Estimates, from a fitted model

Columns: ML-estimated bulk modulus B [GPa]; ML-estimated Debye temperature [kelvins]; ML-estimated point of fusion [kelvin]; ML-estimated formation enthalpy [eV per atom]
cubic Mo3Mg2C (P4_132) | 170 363 1800 -0.08
GaClO | 31.6 280 1000 -1.89
SnGeO4 | 223 614 1700 -1.96
Ca5P3H0.025S12.56F0.44 | 43.9 319 1200 -1.45
V5K2CsH10O19 | 28.9 315 660 -1.83
Fe3CrGdSb6 | 87 281 1300 -0.31
CeRu4Ge12 | 130 363 1400 -0.35
TaBr4F | 10.5 116 490 -1.44
Cr2SiN | 195 664 1700 -0.49
Mo1.5W0.5Te4 | 37.0 181 1400 -0.26
NiDy3EuB | 54 192 1200 -0.34
Ir0.9Ru0.1 | 338 405 2500 0.00
Fe2.12Pt0.88P | 200 314 1400 -0.41
GeRh4SeS6 | 138 368 1400 -0.56
Cr2Bi | 74 224 1300 0.12
Ta2O3 | 181 395 2300 -2.59
CaCl2O6 | 24.6 292 600 -0.84
ReN | 336 441 2100 -0.07
AlDyS3 | 77 323 1400 -1.84
V2La | 68 180 1300 0.10
BiSe2 | 34.5 150 930 -0.26
NdNi0.666Bi1.76Pd0.074 | 76 190 1400 -0.70
Ti5AsB2 | 159 581 2300 -0.83
Zr2CO | 216 566 3000 -2.06